Estimates, from a fitted model

Columns: ML-estimated band gap [electron-volts]; ML-estimated high-frequency dielectric constant; ML-estimated Debye temperature Θ_D [K]; ML-estimated H_V [GPa]
Hg2SbBr, 1.48 8.3 110 0.59
MgZn4Se0.5S4.5, 3.58 4.92 330 2.3
H4Cu0.12Pb2.88C4Br4O4, 3.09 3.91 170 1.5
Ag2SiO2Se, 2.19 4.89 220 2.8
Sc0.86V0.14N0.83O0.15, 1.36 7.4 690 17
K2Zn2S3, 3.72 4.03 280 1.3
Cu1.8Ni0.2O, 2.41 6.8 200 2.5
Sr3Ag2Si2Te8, 1.42 8.1 170 1.8
Cd0.2Cr0.8Sb0.8Se0.2, 0.42 14.5 230 3.6
Ta0.1Cs1.9As2PdSe6, 1.24 6.6 130 0.9
As0.85P0.15, 0.37 14.5 240 2.3
ZnPt2F12, 2.15 3.13 240 3.1
Bi2S7Sn2, 1.20 9.7 220 1.6
AlCr4CuSe8, 1.04 9.1 270 4.3
Nb2Cr4H8O13, 2.49 4.23 560 7.8
BiBrSe0.7O0.3 (P4/nmm), 1.38 8.9 140 0.9
SrMg0.99Cd0.01GeSe4, 2.42 5.5 230 2.5
Bi0.61Dy0.39VO4, 2.60 5.0 340 5.1
SrDy2CO5 (P4/mbm), 4.60 3.79 380 6.1
Li10ZnGa4Se12, 2.95 4.91 270 2.2
H8Br2C16O2F2, 2.06 3.21 230 2.2
YB2IO4, 4.35 3.45 330 6.2
Sr3Y2MoO9, 2.83 4.20 450 6.9
Ba2SO5 (Pnma), 5.66 2.94 300 2.9